Machine-learning estimates, not calculations

{"compound": "hexagonal Ti3Se4 (10-10) on hexagonal NbB2 (11-20)", "method": "surrogate r2SCAN+rVV10", "work of separation per unit area [J m⁻²]": 1.97}
{"compound": "cubic ZrRh3 (100) on orthorhombic KNbO3 (010)", "method": "surrogate r2SCAN+rVV10", "remark": "this method failed a lab check: work of separation", "work of separation per unit area [J m⁻²]": 1.61}
{"compound": "orthorhombic V2B3 (010) on orthorhombic TaNi3 (001)", "method": "surrogate r2SCAN+rVV10", "work of separation per unit area [J m⁻²]": 4.89}
{"compound": "cubic ScPd3 (111) on cubic YPd3 (111)", "method": "surrogate r2SCAN+rVV10", "work of separation per unit area [J m⁻²]": 3.72}
{"compound": "Fm-3m HfO2(110) on Pna21 ZnSiN2(010)", "method": "surrogate r2SCAN+rVV10", "work of separation per unit area [J m⁻²]": 2.16}
{"compound": "R-3m RbSmO2(10-14) on R3m KNO3(11-20)", "method": "surrogate r2SCAN+rVV10", "work of separation per unit area [J m⁻²]": 0.62}
{"compound": "Pm-3m Ni3Si(100) on P63/mmc MnSb(10-11)", "method": "surrogate r2SCAN+rVV10", "work of separation per unit area [J m⁻²]": 3.44}
{"compound": "fcc Rh (111) on cubic NbC (100)", "method": "surrogate r2SCAN+rVV10", "work of separation per unit area [J m⁻²]": 3.51}
{"compound": "α-Ta (110) on hexagonal AuSn (10-11)", "method": "surrogate r2SCAN+rVV10", "work of separation per unit area [J m⁻²]": 3.01}
{"compound": "P4/nmm LiOH(001) on Fd-3m Si(100)", "method": "surrogate r2SCAN+rVV10", "work of separation per unit area [J m⁻²]": 0.2}
{"compound": "orthorhombic BaCl2 (001) on paraelectric BaAl2O4 (0001)", "method": "surrogate r2SCAN+rVV10", "work of separation per unit area [J m⁻²]": 1.09}
{"compound": "pyrite-type PdAs2 (100) on tetragonal K2HgO2 (001)", "method": "surrogate r2SCAN+rVV10", "remark": "this method failed a lab check: work of separation", "work of separation per unit area [J m⁻²]": 0.38}
{"compound": "tetragonal AuI (001) on trigonal MgCl2 (0001)", "method": "surrogate r2SCAN+rVV10", "work of separation per unit area [J m⁻²]": 0.17}
{"compound": "P41212 SiO2(101) on R-3 MnTiO3(0001)", "method": "surrogate r2SCAN+rVV10", "work of separation per unit area [J m⁻²]": 1.91}
{"compound": "Pm-3m NiAl(110) on F-43m GaAs(110)", "method": "surrogate r2SCAN+rVV10", "remark": "this method failed a lab check: work of separation", "work of separation per unit area [J m⁻²]": 1.46}
{"compound": "Pb(001) on CaO(110) (rock salt structure)", "method": "surrogate r2SCAN+rVV10", "remark": "this method failed a lab check: a work of adhesion's change between two substrates", "interface separation energy [J m⁻²]": 0.9}
{"compound": "cubic LaSb (100) on tetragonal TiAl (001)", "method": "surrogate r2SCAN+rVV10", "work of separation per unit area [J m⁻²]": 2.32}
{"compound": "cubic ScAl3 (111) on trigonal MgCl2 (0001)", "method": "surrogate r2SCAN+rVV10", "remark": "this method failed a lab check: work of separation", "work of separation per unit area [J m⁻²]": 0.2}
{"compound": "face-centered cubic Ag (100) on cubic RbCaF3 (110)", "method": "surrogate r2SCAN+rVV10", "remark": "this method failed a lab check: work of separation", "work of separation per unit area [J m⁻²]": 0.5}
{"compound": "orthorhombic Zr3AlN (010) on trigonal PtSe2 (0001)", "method": "surrogate r2SCAN+rVV10", "work of separation per unit area [J m⁻²]": 2.74}
{"compound": "Fm-3m Co2FeAl(100) on P-6m2 ZrTe(11-20)", "method": "surrogate r2SCAN+rVV10", "work of separation per unit area [J m⁻²]": 2.81}
{"compound": "fcc Au (111) on cubic NbO (100)", "method": "surrogate r2SCAN+rVV10", "work of separation per unit area [J m⁻²]": 3.14}
{"compound": "orthorhombic GeS (001) on cubic KBr (100)", "method": "surrogate r2SCAN+rVV10", "work of separation per unit area [J m⁻²]": 0.19}
{"compound": "orthorhombic MoP2 (010) on antifluorite Ir2P (111)", "method": "surrogate r2SCAN+rVV10", "work of separation per unit area [J m⁻²]": 2.49}